At the ML-DFT (r2SCAN) level, Ge(110) with a PdTe2 overlayer shows an interface energy of 0.56 J/m².
According to ML-r2SCAN+rVV10, monoclinic C6H12I2N4NiO2 in P21/c, No. 14 has an electron effective mass of 17.0 m_e.
According to ML-hybrid DFT (HSE06), cubic SrY2O4 in Fd-3m, No. 227 has an electronic permittivity of 3.32.
According to ML-r2SCAN+rVV10, V(Ag)^{0} in rhombohedral Y4AgS3 in R-3m, No. 166 (Ag-rich) has a formation energy of 0.57 eV.
According to an ML model of the study of adsorption in HSE06+D4 (starting from r2SCAN's structures), the (001) surface plane of orthorhombic La5In2Sn2 in Cmce, No. 64 has an adsorption energy of O by HSE06+D4 of -2.96 eV.
At the ML-DFT (r2SCAN) level, trigonal CrCuNb2 in P31m, No. 157 shows a plasma frequency of 3.89 eV.
At the ML-r2SCAN with HSE06 band edges level, c-BN(110) with a ZrAl3 overlayer (remark: this method failed a lab check) shows an electron barrier of 2.66 eV.
At the ML-DFT (r2SCAN) level, largely disordered LaRu on a-HfO2, interfacial oxygen 7 nm⁻² (remark: a learned potential made the glass) shows a unrelaxed work of separation of 3.34 J/m².